## ML Bi2Te3 supported on Rh(100)
ML-r2SCAN+rVV10 results
unrelaxed work of separation: 3.07 J/m²

## B28LiSe13YZr (#1)
ML-r2SCAN+rVV10 results
shear modulus: 45.6 GPa

## C5Mo6Nb9Sc2 (#11)
ML-r2SCAN results
predicted band gap: 0.00 eV

## Sr2V2O7 (C2/m), Si on V's site, in the growth that favours it most
ML-r2SCAN with HSE06 band edges results
remark: further charges may be stable
formation energy with Fermi level in mid gap: 1.21 eV

## GaAs0.5625Sb0.4375/In0.5Al0.5As0.375P0.625 heterojunction (substrate: InP(001))
ML-HSE06 + SOC results
remark: this method failed a lab check
electron barrier from the first layer into the second: 0.31 eV

## Fe3Mn (102) (#59)
ML-r2SCAN results
work function: 4.20 eV

## V(110) on W-ended WC(0001) (tungsten carbide structure)
ML-r2SCAN+rVV10 results
remark: this method failed a lab check
work of separation: 5.65 J/m²

## InO8P2Sc (#119)
ML-r2SCAN results
formation energy: -2.71 eV/atom

## Cs2Nb7S21Sr4 (#148)
ML-r2SCAN results
bulk modulus: 25.2 GPa

## TbFe5P2Ru2Rh (C2/m)
ML-r2SCAN results
bulk modulus: 173 GPa

## B2O7Pm2Sr (#167), promethium antisite on the strontium site (PmSr), Δμ at the growth limit of lowest defect ΔHf
ML-r2SCAN with HSE06 band edges results
remark: further charges may be stable
formation energy with Fermi level in mid gap: -0.69 eV

## Cl4OV2 (#131), neutral chlorine vacancy (Vac_Cl), Cl-rich limit
ML-r2SCAN+U results
formation energy: 3.07 eV

## B2La2N3Ni2Y (#139)
ML-r2SCAN results
plasma frequency: 3.95 eV

## O17Si5SrYb4 (#11)
ML-r2SCAN results
mean electron effective mass: 48 m_e

## LiBaGeS (R-3m), (13-41) surface
ML-r2SCAN results
surface energy: 0.49 J/m2

## As8S3Sc16Te3 (#166)
ML-r2SCAN results
formation energy: -1.56 eV/atom